NiGe on BP(001) by ML-r²SCAN → interface energy 1.2 J/m²
Zr2Co on BAs(001) by ML-r²SCAN → interface energy -0.1 J/m²
Sc2Pt on AlP(001) by ML-r²SCAN → interface energy 0.0 J/m²
LaNi3 on ZnS(110) by ML-r²SCAN → interface energy -1.4 J/m²
YCu5 on AlGaSb2(001) by ML-r²SCAN → interface energy 0.3 J/m²
TiRu on ZnTe(001) by ML-r²SCAN → interface energy 1.2 J/m²
VPt2 on GaN(000-1) by ML-r²SCAN → interface energy 1.7 J/m²
NbAu2 on Si(001), with interfacial Pt by ML-r²SCAN → interface energy 0.5 J/m²
IrSn on β-Ga2O3(001) by ML-r²SCAN → interface energy 1.3 J/m²
SrVO3 on Ge(111) by ML-r²SCAN → interface energy -0.1 J/m²
ScRu on CdS(0001) by ML-r²SCAN → interface energy -1.2 J/m²
ZrNi on InP(001) by ML-r²SCAN → interface energy -0.7 J/m²
CoZn13 on F-terminated diamond(110) by ML-r²SCAN → interface energy -4.0 J/m²
Au2Ga on ZnSe(001) by ML-r²SCAN → interface energy 0.5 J/m²
La5Si3 on CdSe(0001) by ML-r²SCAN → interface energy -2.1 J/m²
Ti3Pt on ZnO(000-1) by ML-r²SCAN → interface energy -4.2 J/m²